Rough figures, taken from calculations and perturbed at random.

The value we adopt for the approximate HSE06 complex binding energy (positive means attraction) for (Sb_Si–F_i) (q = 0) from Sb_Si (q = +1) + F_i (q = -1) of substitutional antimony complexed with the fluorine interstitial (Sb_Si–F_i) in Si is about 1.2 eV.
We report the approximate HSE06 with spin–orbit coupling electron barrier height shift for Sb in a void of the film (site 3, with 4 Ti, 3 Ge and 3 Si as neighbours) at a contact of amorphous Ti0.50(Si,Ge)0.50 on Si0.5Ge0.5, sample 17 as -0.01 eV.
For strontium replacing lanthanum complexed with an oxygen vacancy defect (Sr_La–Vac_O) in hexagonal La2O3 (P-3m1), we find the approximate HSE06 complex binding energy (positive means attraction) for neutral pair from neutral constituents to be 3.6 eV.
For the double donor level (2+/1+) above Ev for substitutional gold complexed with the manganese interstitial (Au_Si–Mn_i) in Si (remark: Au_Si–Mn_i(+2) may not be converged; at or just beyond a band edge in HSE06), the approximate HSE06 value is -0.1 eV.
In the case of the interface of GaP with AlP, strained to Al0.0625Ga0.9375P (001), the band offset VBM(GaP) − VBM(AlP) from approximate HSE06 with spin–orbit coupling is about 0.57 eV.
Note that the approximate HSE06 (0 0 1) in-plane migration barrier for Se migration by the vacancy mechanism in InGaAs2 (P-4m2, ordered zinc-blende, on As's site, paired with a vacancy of As, charge +2) (remark: The guest and the vacancy have formal charges of one sign, so they may repel, and be kept together only by the definition) is 2.55 eV.
Evaluating the energy difference ΔE (Si site in the bulk-like region of Si0.5Ge0.5 minus main interfacial site) for Ga in place of Ge or Si at the interface of Si0.5Ge0.5 on Ge(001) (1.55×10¹⁴ per cm²) (remark: the alloy is an ordered stand-in) with approximate HSE06 gives 0.2 eV.
For the complex binding energy (positive means attraction) for (C_O–H_i) (q = +1) from C_O (q = 0) + H_i (q = +1) for carbon replacing oxygen complexed with the hydrogen interstitial (C_O–H_i) in α-quartz SiO2 (P3221), the approximate PBE0 value is about 1.17 eV.
For reference, the approximate r2SCAN with HSE06 band edges Schottky barrier height for holes for Hf3Rh5 on AlGaN2(0001) (remark: this method failed its lab check) is 2.2 eV.
Using approximate r2SCAN+rVV10 with HSE06 band edges, we find that the band offset VBM(MoTeS) − VBM(ZrSeS) for ZrSeS on MoTeS (remark: this method failed a lab check: barrier for holes) is about 0.41 eV.
Density functional theory with approximate r2SCAN puts the lowest energy found at a separation of 4.73 Å relative to the nearest-neighbor pair (charge state -1) for fluorine replacing oxygen complexed with a strontium vacancy defect (F_O–Vac_Sr) in tetragonal SrTiO3 (I4/mcm) (remark: sensitive to the host's soft mode; the perfect host can distort, which the reference lacks) at 0.30 eV.
We report the approximate r2SCAN dopant energy in bulk Si relative to bulk Si0.75Ge0.25 for boron occupying germanium or silicon sites at the interface of silicon grown on (001)-oriented Si0.75Ge0.25 (1.66×10¹⁴ cm⁻²) (remark: the alloy is an ordered stand-in) as about 0.0 eV.
The metastable double donor level (2+/1+) above Ev for fluorine replacing oxygen complexed with an oxygen vacancy defect (F_O–Vac_O) in alpha-quartz SiO2 (P3221), according to approximate HSE06, is about 1.11 eV.
Approximate r2SCAN | substitutional arsenic complexed with substitutional arsenic (As_C–As_C) in diamond (C) | lowest energy found at a separation of 3.56 Å relative to the nearest-neighbor pair (charge state +2) | -2.51 eV
Property: work of separation without relaxation; system: ML GaTe supported on Tl(0001); approximate r2SCAN+rVV10 value: 0.05 J m⁻².
